# Output of a DFT surrogate for real and hypothetical materials (not first-principles results)

Task: estimate the ML-r2SCAN+rVV10 result for a neutral S vacancy in C2H8AsSiNS4 (P-1) (S-rich).
Answer: defect formation energy 1.63 eV

Task: estimate the ML-rev-vdW-DF2 result for Y6RhSe3S2 (Pm).
Answer: estimated band-gap energy 0.00 eV